amorphous Si63Ge24Zr13 oxynitride with 50% N was studied in ML-r2SCAN (remark: a learned potential made the glass), where its static dielectric constant equals 8.9.

amorphous Si64B14Sr13Al9 oxide was studied in ML-r2SCAN (remark: a learned potential made the glass), where its static dielectric constant equals 5.35.

amorphous Ti43Y33Hf24 oxide was studied in ML-r2SCAN (remark: a learned potential made the glass), where its static dielectric constant equals 22.9.

glassy (In₂O₃)₀.₂₅₈(ZnO)₀.₃₇₇(GeO₂)₀.₃₆₅ was studied in ML-r2SCAN (remark: a learned potential made the glass), where its static dielectric constant equals 13.0.

Within ML-r2SCAN, amorphous Ga15Ge3Te82 (remark: a learned potential made the glass) is found to have a static dielectric constant of 29.6.

glassy (Ta₂O₅)₀.₈₄₉(ZrO₂)₀.₁₁₃(Al₂O₃)₀.₀₃₈ was studied in ML-r2SCAN (remark: a learned potential made the glass), where its static dielectric constant equals 18.5.

Within ML-r2SCAN, amorphous Sb11Ge14Se67Te8 (remark: a learned potential made the glass) is found to have a static dielectric constant of 13.1.

Within ML-r2SCAN, glassy (HfO₂)₀.₅₆₈(Al₂O₃)₀.₂₀₃(Ta₂O₅)₀.₁₄₉(SiO₂)₀.₀₈₁ (remark: a learned potential made the glass) is found to have a static dielectric constant of 14.5.